ML estimates for materials that may not exist:

Crystal & Space group & Case & Theory & Formation energy [eV] \\
\hline
Cr2Ni9Zn & No. 123 & neutral Ni vacancy (VNi), nickel chemical potential at its upper limit & ML-r²SCAN & 1.51 \\
AgPt7 & No. 47 & neutral Pt vacancy (VPt), platinum chemical potential at its upper limit & ML-r²SCAN & 0.51 \\